Machine-learning estimates, not calculations

According to ML-predicted r²SCAN+rVV10, an orthorhombic scandium monosilicide (111)/hexagonal hafnium diboride (0001) stack has a work of separation per unit area of 3.84 J/m². According to ML-predicted r²SCAN+rVV10, a rock-salt sodium iodide (100)/hexagonal lithium peroxide (0001) stack has a work of separation per unit area of 0.51 J/m². At the ML-predicted r²SCAN+rVV10 level, a monoclinic Ni3Sn4(100)/monoclinic Pt3Si(110) stack shows a work of separation per unit area of 3.1 J/m². At the ML-predicted r²SCAN+rVV10 level, I4/mcm Cr5B3(001) on Pm-3m Ni3Si(100) shows a work of separation per unit area of 6.38 J/m².